A fitted model's guesses for real and hypothetical materials (not calculations):

Calculations on non-crystalline As49Sb18Se33 with an ML model of a learned potential yield a specific mass of 4.8 g/cm^3.
Calculations on non-crystalline Ge12Si13As45S30 with an ML model of a learned potential yield a specific mass of 3.4 g/cm^3.
Calculations on non-crystalline Ge31Te53Se16 with an ML model of a learned potential yield a specific mass of 5.0 g/cm^3.
Calculations on amorphous Ge29Sb9Se28Te34 with an ML model of a learned potential yield a specific mass of 5.0 g/cm^3.
With an ML model of a learned potential, we obtain for non-crystalline Si52As30Sb5Se13 a specific mass of 3.9 g/cm^3.
With an ML model of a learned potential, we obtain for non-crystalline Ge7Si16Te46Se31 a specific mass of 4.4 g/cm^3.
With an ML model of a learned potential, we obtain for non-crystalline Si37Sb16S47 a specific mass of 2.5 g/cm^3.
With an ML model of a learned potential, we obtain for non-crystalline AlO0.83N0.447 a specific mass of 3.0 g/cm^3.
With an ML model of a learned potential, we obtain for non-crystalline Ge0.54La0.46O0.96N0.54 a specific mass of 5.3 g/cm^3.
With an ML model of a learned potential, we obtain for amorphous As17Se83 a specific mass of 4.1 g/cm^3.
Calculations on non-crystalline 64.9SiO2-18.9Sc2O3-10.8Al2O3-5.4Ta2O5 (mol%) with an ML model of a learned potential yield a specific mass of 3.2 g/cm^3.
With an ML model of a learned potential, we obtain for non-crystalline 80Al2O3·13Ta2O5·7Ga2O3 a specific mass of 4.0 g/cm^3.
Calculations on amorphous Al57As38Sr5 oxynitride with 40% N with an ML model of a learned potential yield a specific mass of 3.7 g/cm^3.
With an ML model of a learned potential, we obtain for amorphous Y37Al32Si31 oxide a specific mass of 3.7 g/cm^3.
Calculations on non-crystalline Ga4Ge27Te27S42 with an ML model of a learned potential yield a specific mass of 3.8 g/cm^3.
Calculations on amorphous As60Y25La15 oxynitride with 36% N with an ML model of a learned potential yield a specific mass of 4.9 g/cm^3.
With an ML model of a learned potential, we obtain for non-crystalline Sr0.72Si0.18Sc0.1O1.054N0.117 a specific mass of 4.1 g/cm^3.
Calculations on non-crystalline Sr0.46Si0.35Sc0.19O0.998N0.298 with an ML model of a learned potential yield a specific mass of 3.8 g/cm^3.
Calculations on amorphous Si80Y16Al4 oxynitride with 38% N with an ML model of a learned potential yield a specific mass of 3.1 g/cm^3.
Calculations on non-crystalline Si0.66Mg0.34O1.492N0.112 with an ML model of a learned potential yield a specific mass of 2.5 g/cm^3.
Calculations on non-crystalline Ge31As18Se51 with an ML model of a learned potential yield a specific mass of 4.4 g/cm^3.
With an ML model of a learned potential, we obtain for non-crystalline Al0.66Si0.19Sr0.15O0.808N0.475 a specific mass of 3.2 g/cm^3.
With an ML model of a learned potential, we obtain for non-crystalline 67.7SiO2-24.7SrO-7.5Ta2O5 (mol%) a specific mass of 3.6 g/cm^3.
With an ML model of a learned potential, we obtain for non-crystalline Si0.63Sc0.27Ti0.1O1.178N0.458 a specific mass of 3.0 g/cm^3.